Predictions of a model fitted to DFT for possibly hypothetical materials.

We ran ML-r²SCAN on Lu2ZnO4 in Pnma, no. 62 and found that its shear modulus is 57 GPa.
We ran ML-r2SCAN+U on Y2Cr2O7 in P1, no. 1 and found that its shear modulus is 90 GPa.
When MgIr2O4 in Fd-3m, no. 227 is calculated with ML-r²SCAN, the shear modulus is 47.8 GPa.
When Na4ZrSe4 in I-42m, no. 121 is calculated with ML-r2SCAN+rVV10, the shear modulus is 9.4 GPa.
When Sm3Ti17InN22 in P4/nmm is calculated with ML-r2SCAN+rVV10, the shear modulus is 133 GPa.
When Ag3Al5P6 in I-43m, no. 217 is calculated with ML-r2SCAN+rVV10, the shear modulus is 36.0 GPa.
When BiNb2S4 in R-3m, no. 166 is calculated with ML-r2SCAN+rVV10, the shear modulus is 26.7 GPa.
We ran ML-r²SCAN on C3H4LiN7O in P-1 and found that its shear modulus is 10.7 GPa.